Estimates, from a fitted model

Columns: ML-estimated formation enthalpy [eV/atom]; ML-estimated mean atomic volume [Å³]
Cu2 O5 U1 (C2/m, #12) | -2.07 12.80
Na4 O12 Sr1 U3 | -3.01 14.41
Br10 Ga1 Np3 | -1.75 30.9
Al13 Pa1 | -0.12 17.89
O4 Os1 Se2 Th2 | -2.57 16.97
UPb2O5 (C2/m) | -2.30 16.93
F4 Pa1 | -4.04 14.21
W0.69Th0.31 | 0.02 20.7
Ca1 Pu1 Se3 | -1.88 26.2
Dy4 In3 O30 Rb3 U6 | -3.14 14.90
Pu3 Y1 | -0.21 25.8
Al1 Po1 | -0.32 31.1
Li2 O7 U2 | -3.07 12.61
Ag6 Th1 | -0.11 19.37
P2 Pu1 | -1.06 19.43
O6 Te1 U1 | -2.21 14.81
Na4 O10 Si1 U2 (Fddd, #70) | -2.91 14.01
Ac1 H2 | -0.69 16.83
UHO3 | -2.75 12.81
Al11 U3 | -0.27 19.06
S6 Th1 Zr2 | -1.91 23.1
P3 Rb1 U1 | -0.83 25.0
Ge3 Th5 (P6<sub>3</sub>/mcm, #193) | -0.78 27.1
Ba1 Cd1 O7 Pa2 | -3.31 15.29
Ca1 Po1 Se4 Sr1 | -1.22 28.4
NpPO5 | -2.95 13.95
Ge6 Hf1 O20 Th3 | -2.79 13.62
Cu5 Th1 | -0.15 15.30
U<sub>0.9</sub>Ti<sub>2.1</sub>O<sub>6</sub> | -3.42 12.18
F8 O8 U1 | -1.39 14.50
As6 Mn8 Pu1 Se3 | -0.59 18.62